All values below are estimates from a machine-learned model of what the named method would give, not calculations or measurements. Some random noise has been added.

ML-predicted r2SCAN+rVV10 | Ta (110) on bixbyite-structured In2O3 (110) with B at a coverage of 1 ML trapped beneath the film (remark: this method failed a lab check: a work of adhesion's change between two substrates) | relaxed film-substrate work of separation | about 2.2 J/m^2
Within the ML-predicted r2SCAN+rVV10 approximation, the interfacial work of separation (both surfaces relaxed, impurity retained by the one that binds it more strongly) for Sn (100) on Mo5Si3 (101) with H impurities at 2.9e14 cm⁻² where the two meet (remark: this method has passed no lab check, and failed one on pairs that react) takes the value 1.82 J/m^2.
We consider Bi (0001) deposited over an amount of O equivalent to 1.00 ML on ThO2 (111) (remark: this method failed a lab check: a work of adhesion's change between two substrates), for which the ML-predicted r2SCAN+rVV10 work of separation after relaxation is about 1.0 J/m^2.
Next is the Bi (0001)/NiSi (111) junction incorporating 5.3e14 P atoms per square centimetre (remark: this method has passed no lab check, and failed one on pairs that react), where ML-predicted r2SCAN+rVV10 puts the relaxed separation energy per unit area at 0.76 J/m^2.
The ML-predicted r²SCAN result for the relaxed adhesion energy (work per area to split the interface, minimized over which surface keeps the impurity) of In (101) on Mo2N (100) with N at 4.5 atoms per nm² between them (remark: not checked against measurements) is 0.7 J/m^2.
For the work of adhesion (energy per area to part the interface into relaxed surfaces, leaving the impurity where the energy is lower) of the interface between In (101) and VN (001) containing 0.50 ML of Mg (remark: not checked against measurements), ML-predicted r²SCAN yields 0.80 J/m^2.
According to ML-predicted r2SCAN+rVV10, the interfacial work of separation (both surfaces relaxed, impurity retained by the one that binds it more strongly) for Pt (001) on LiCl (001) with an amount of O equivalent to 0.23 ML trapped beneath the film (remark: this method failed a lab check: a work of adhesion's change between two substrates) equals 0.6 J/m^2.
With ML-predicted r2SCAN+rVV10, the work of separation (relaxed, with the impurity staying on whichever surface gives the lower energy) for Sn (100) on CeO2 (111) with B at 1.00 monolayer coverage trapped beneath the film (remark: this method failed a lab check: a work of adhesion's change between two substrates) is 0.5 J/m^2.
If you need the relaxed work of separation (cost per unit area of detaching the film, with the impurity on the more favourable face) for the In (101)/baddeleyite-structured ZrO2 (111) boundary decorated with F impurities at 4.0e14 cm⁻² (remark: this method failed a lab check: a work of adhesion's change between two substrates), ML-predicted r2SCAN+rVV10 gives 1.16 J/m^2.
For a system consisting of the W (110)/polar orthorhombic hafnia-structured ZrO2 (110) interface with N at a dose of 8.1e14 cm^-2 (remark: this method failed a lab check: a work of adhesion's change between two substrates), the ML-predicted r2SCAN+rVV10 work of separation (relaxed separated slabs minus the joined interface, per unit area, with the impurity on its preferred side) is 1.5 J/m^2.
The ML-predicted r²SCAN prediction for the relaxed separation work of the Au (001)/ReB2 (10-10) interface with H at an areal density of 1.5 nm^-2 (remark: not checked against measurements) is 2.4 J/m^2.
Turning to the Cd (0001)/baddeleyite-structured HfO2 (001) interface after the addition of H at 0.60 monolayer coverage (remark: this method failed a lab check: a work of adhesion's change between two substrates), the ML-predicted r2SCAN+rVV10 work of separation amounts to about 0.36 J/m^2.
Estimated work of separation after relaxation for Pd (111) on MoC (10-10) with 12.2 atoms/nm² of N between them (remark: not checked against measurements) (ML-predicted r²SCAN): about 0.8 J/m^2.
The relaxed separation energy per unit area for AgMg (110) on MoB (112) with H at an areal density of 13.0 nm^-2 where the two meet (remark: not checked against measurements), according to ML-predicted r²SCAN, is about 1.2 J/m^2.
The ML-predicted r²SCAN prediction for the work of separation (relaxed separated slabs minus the joined interface, per unit area, with the impurity on its preferred side) of the Ag (111)-on-Ti2N (101) interface carrying a sheet density of 4.4e14 O atoms per cm² (remark: not checked against measurements) is 1.1 J/m^2.
At the ML-predicted r2SCAN+rVV10 level, the separation energy per unit area (after relaxation, impurity kept on the side that minimizes the energy) for Cu (001) bonded to V2C (111) with 3.4 atoms of C per square nanometre in between (remark: this method has passed no lab check, and failed one on pairs that react) is 3.28 J/m^2.
Here the interfacial work of separation (both surfaces relaxed, impurity retained by the one that binds it more strongly) for the interface between NiAl (110) and Al-terminated Ti2AlC (0001) containing 3.4e14 C atoms per square centimetre (remark: not checked against measurements) is given by ML-predicted r²SCAN as 2.4 J/m^2.
Q: What is the ML-predicted r2SCAN+rVV10 impurity-modified work of separation for the Ni (111)/LaOBr (001) junction incorporating 5.8e14 atoms/cm² of C (remark: this method failed a lab check: a work of adhesion's change between two substrates)? A: about 0.46 J/m^2.
